Estimated by a model fitted to DFT

Task: estimate the estimated HSE06 result for a single La atom replacing Hf and a single Be interstitial side by side in polar orthorhombic HfO2.
Answer: E_B (neutral) 3.32 eV